These notes report only estimates from a machine-learned model of what the named methods would give, not calculations or measurements. Some random noise has been added.

Note on a vacancy of Mo next to interstitial Mo in 2H-MoS2 (P63/mmc): E_b (isolated defects minus complex) for neutral pair from neutral constituents with ML-predicted HSE06 hybrid DFT is 6.8 eV.
Turning to the Os(0001)/ε-TaN-structured TaN(10-11) boundary decorated with 12.6 atoms of S per square nanometre (remark: this method has passed no lab check, and failed one on pairs that react), the ML-predicted r²SCAN+rVV10 relaxed separation energy per unit area amounts to about 3.2 J/m².
This section concerns substitutional Be at the junction of RhSi and SiGe(110) (remark: an idealized interface), whose segregation energy (negative when the best interface site is more stable than a site inside the semiconductor) in ML-predicted r2SCAN meta-GGA is about -0.9 eV.
If ML-predicted HSE06 hybrid DFT is used for Bi on Al's site next to N on O's site in theta-Al2O3 (C2/m), the resulting pairing energy (positive if bound) for neutral defects is about 4.75 eV.
[ML-predicted r2SCAN meta-GGA] The relaxed work of separation for Al3Sc(111) bonded to Zr-terminated ZrB2(0001) with P at 5.3 atoms per nm² in between (remark: not checked against measurements) is 1.97 J/m².
The predicted pair binding energy (isolated defects minus complex) for neutral pair from neutral constituents for the complex formed by the Cu interstitial and a substitutional Mo atom in germanium (Ge), using ML-predicted HSE06 hybrid DFT, is 2.0 eV.
Estimated E_bind for neutral pair from neutral constituents (energy cost of separating the pair) for the Re–H complex (Re_{Ge}–H_{Ge}) in α-Ge (ML-predicted HSE06 hybrid DFT): about 1.66 eV.
ML-predicted r²SCAN+rVV10 predicts the interfacial work of separation (both surfaces relaxed, impurity retained by the one that binds it more strongly) for the Ni(001)/SrO(001) stack with 3.8 S atoms per square nanometre between the layers (remark: this method failed a lab check: a work of adhesion's change between two substrates) to be 0.8 J/m².
In the case of the Rh(001)/tetragonal zirconia-structured HfO2(101) boundary decorated with 7.4 atoms of S per square nanometre (remark: this method failed a lab check: a work of adhesion's change between two substrates), the relaxed film-substrate work of separation from ML-predicted r²SCAN+rVV10 is about 0.4 J/m².
